Estimated by a model fitted to DFT

According to ML-predicted r2SCAN+rVV10, a film of tetragonal Cr5B3 (112) on hexagonal ZnS (10-10) (remark: this method failed a lab check: work of separation) has a work of separation of 2.11 J/m². According to ML-predicted r2SCAN+rVV10, a film of hexagonal WS2 (0001) on palmierite-type Ba3V2O8 (01-12) has a work of separation of 0.28 J/m². At the ML-predicted r2SCAN+rVV10 level, Cmcm CaAg(111) on Ama2 Sr2SnS4(010) (remark: this method failed a lab check: work of separation) shows a work of separation of 1.04 J/m². According to ML-predicted r2SCAN+rVV10, a film of fcc Al (111) on rhombohedral RbSmS2 (11-20) (remark: this method failed a lab check: work of separation) has a work of separation of 0.84 J/m². At the ML-predicted r2SCAN+rVV10 level, a film of trirutile ZnSb2O6 (100) on hexagonal BaNiO3 (11-20) shows a work of separation of 1.02 J/m². According to ML-predicted r2SCAN+rVV10, a film of α-Ga (111) on trigonal Te (10-10) (remark: this method failed a lab check: work of separation) has a work of separation of 0.78 J/m². According to ML-predicted r2SCAN+rVV10, a film of hexagonal Pr (0001) on orthorhombic Ca2SnO4 (101) (remark: this method failed a lab check: work of separation) has a work of separation of 1.82 J/m². According to ML-predicted r2SCAN+rVV10, Pm-3m SrTl(110) on P4/nmm PbBrF(001) (remark: this method failed a lab check: work of separation) has a work of separation of 0.75 J/m². According to ML-predicted r2SCAN+rVV10, a film of rock-salt InTe (110) on orthorhombic Rh2O3 (100) (remark: this method failed a lab check: work of separation) has a work of separation of 1.5 J/m². According to ML-predicted r2SCAN+rVV10, I-43d Y2C3(100) on Pna21 CdP2(100) (remark: this method failed a lab check: work of separation) has a work of separation of 1.32 J/m². According to ML-predicted r2SCAN+rVV10, P63/mmc Ru(0001) on Fm-3m HgF2(100) (remark: this method failed a lab check: work of separation) has a work of separation of 2.2 J/m². According to ML-predicted r2SCAN+rVV10, a film of cubic Mo3Ga (111) on monoclinic NbAs2 (10-1) has a work of separation of 3.04 J/m². At the ML-predicted r2SCAN+rVV10 level, a film of tetragonal WSi2 (001) on hexagonal Sc2O2S (0001) (remark: this method failed a lab check: work of separation) shows a work of separation of 1.49 J/m². At the ML-predicted r2SCAN+rVV10 level, a film of tetragonal Dy2O2Te (102) on orthorhombic Ag2BaSnSe4 (001) shows a work of separation of 0.54 J/m². At the ML-predicted r2SCAN+rVV10 level, Fd-3m LaRu2(111) on P-62m Pd2Si(11-21) shows a work of separation of 2.94 J/m². According to ML-predicted r2SCAN+rVV10, Au(111) on CaWO4(001) (scheelite structure) (remark: this method failed a lab check: a work of adhesion's change between two substrates) has a work of separation of 0.43 J/m².